Output of a DFT surrogate:

Formula	Space group	Case	Method	Remark	Result
non-crystalline In19Sb2Se79 (at.%)	-	-	ML-r2SCAN+rVV10	a learned potential made the glass	Young's modulus of elasticity 21 GPa
trigonal ZnTa2O6	P321	zinc interstitial	ML-r2SCAN with HSE06 band edges	further charges may be stable	acceptor ionization energy (0/-1) 4.4 eV
monoclinic Li2AgGdF6	C2	-	ML-r2SCAN+rVV10	-	m_e* 0.7 m_0
orthorhombic HfMg3W6Si8	Pbcm	-	ML-GGA-PBEsol	-	bulk modulus 189 GPa
Hf (0001) coating on scheelite-structured HfGeO4 (001)	-	-	ML-r2SCAN+rVV10	this method failed a lab check	work of interfacial separation per unit area 3.2 J/m2
trigonal Na14Cd2O9	P-3	nickel at the cadmium position	ML-HSE	further charges may be stable	acceptor ionization energy (0/-1) 3.2 eV
monoclinic KCaBiTi3O3F12	Cc	-	ML-r2SCANh	-	electronic dielectric constant 2.8
HfTiO4	P21/c	-	ML-r²SCAN	-	bulk modulus 219 GPa
rhombohedral BaCdO2	R-3m	-	ML-r2SCAN, quasi-harmonic to first order	-	average linear CTE at 300 K (r2SCAN) 14 10⁻⁶/K
monoclinic RhPd2Pt2	C2/m	-	ML-r²SCAN	-	ρ(300 K) 12 uOhm cm
Mn2CoAs3	R-3m	(01-15) surface	an ML model of the study of adsorption in HSE06+D4 (starting from r2SCAN's structures)	-	H adsorption energy (HSE06+D4) -0.1 eV
amorphous Hf0.9Zr0.1O2/Ge7Sn	-	-	ML-r2SCAN with hybrid band edges	a learned potential made the glass; this method failed a lab check	CBO (Hf0.9Zr0.1O2 relative to Ge7Sn) 3.0 eV